Q: What does ML-DFT-HSE06 give for NbTa$_2$N$_4$ in P1?
A: The predicted band gap is 0.00 eV.

Q: What does ML-DFT-r2SCAN give for WGaBa$_2$ in Amm2?
A: The plasma frequency is 2.35 eV.